Estimated by a model fitted to DFT

Within ML-predicted r²SCAN+rVV10, the cubic RuAl(111)/hexagonal La(0001) interface is found to have an ideal work of separation of 4.21 J/m2.

Within ML-predicted r²SCAN+rVV10, the wurtzite-derived Zn2PN3(100)/trirutile Bi2MgO6(101) interface is found to have an ideal work of separation of 2.22 J/m2.